- ScTi6AgAs6O29 (space group P-1): ML-r2SCAN shifted to the HSE06 gap E<sub>onset</sub> (direct absorption, α = 1/μm) 3.88 eV
- BaF<sub>2</sub>(110) [Fm-3m]/TeO<sub>2</sub>(101) [P4<sub>1</sub>2<sub>1</sub>2] interface: ML-r2SCAN+rVV10 with HSE06 band edges conduction-band edge of the film above that of the substrate 2.72 eV
- Sr<sub>2</sub>Ho<sub>3</sub>Sc<sub>6</sub>GaTe<sub>9</sub>P<sub>2</sub> (space group No. 156): ML-r2SCAN meta-GGA σ<sub>abs</sub>/V for a small spherical nanoparticle in water at λ = 700–1350 nm 8.46 μm²/μm³
- Al<sub>2</sub>AsP (space group No. 115), lanthanum incorporated on the arsenic sublattice (LaAs), growth conditions most conducive to defect formation: ML-r2SCAN with HSE06 band edges (remark: further charges may be stable) E<sub>f</sub>(q = -1, E<sub>F</sub> = E<sub>VBM</sub>) 5.41 eV
- (130)-oriented BaMnV<sub>2</sub>O<sub>8</sub> surface (space group No. 36): ML-r2SCAN+U average surface stress (f<sub>xx</sub> + f<sub>yy</sub>)/2 (positive in tension) 0.66 N/m
- Cu<sub>4</sub>Si<sub>3</sub> (space group No. 115): ML-r2SCAN meta-GGA absorptive part of the interband relative permittivity at 1.25 eV 37.6
- Ta<sub>2</sub>Sb<sub>4</sub>O<sub>15</sub> (space group No. 36): ML-r2SCAN + spin-orbit coupling α (VB spin splitting) 0.0717 eV Å
- (010)-oriented Ga<sub>35</sub>RuN<sub>36</sub> surface (space group No. 8), from the bulk band edges: ML-r2SCAN meta-GGA CBM depth below vacuum 4.24 eV
- CaSc<sub>5</sub>Cu<sub>6</sub> (space group No. 12): ML-r2SCAN meta-GGA elastic stiffness C33 127 GPa
- La<sub>7</sub>Ga<sub>2</sub>SiAg<sub>3</sub>Pt (space group No. 1): ML-r2SCAN meta-GGA cohesive energy including spin-orbit coupling 4.24 eV/atom
- Y<sub>2</sub>MgF<sub>12</sub> (space group No. 2), 300 K: ML-r2SCAN+rVV10 κ-weighted median phonon speed 2.23 km/s
- Ag2MgSiSe4 (space group I-42m): ML-r2SCAN meta-GGA maximum d<sub>33</sub> over all directions 7.3 pC/N
- CaYNi4O8 (space group R3m): ML-r2SCAN meta-GGA DOS(E<sub>F</sub>) 0.194 per eV per atom
- CoNi<sub>5</sub>Pt<sub>2</sub> (space group No. 59): ML-r2SCAN meta-GGA ω<sub>p</sub>,min 5.04 eV
- Ag<sub>2</sub>ZnSiS<sub>4</sub> (space group No. 1), 300 K: ML-r2SCAN meta-GGA κ<sub>L</sub> 0.75 W/m-K
- Ca<sub>11</sub>Al<sub>2</sub>Ge<sub>5</sub>H<sub>8</sub> (space group No. 166): ML-r2SCAN meta-GGA estimated band gap volume deformation potential 0.61 eV